Estimates from a network trained on simulations for known or invented materials (not simulated directly):

Calculations on N on O's site in La2TiO5 [Pnma] with ML-HSE06 (remark: further charges may be stable) yield a (0/−) defect level above the top of the valence band of 2.02 eV.
Calculations on oxygen at the selenium position (OSe) in SiSe2 [Ibam, orthorhombic] with ML-r2SCAN+rVV10 with HSE06 band edges (remark: further charges may be stable) yield a (0/−) defect level above the top of the valence band of 2.71 eV.
With ML-DD-RSH-CAM, we obtain for sodium at the cadmium position (NaCd) in Ga4CdSb4Se [R3m, rhombohedral] (remark: further charges may be stable) a (0/−) defect level above the top of the valence band of 0.00 eV.
With ML-HSE06, we obtain for calcium at the aluminum position (CaAl) in AlIn3P4 [P-43m, cubic] (remark: further charges may be stable) a (0/−) defect level above the top of the valence band of 0.19 eV.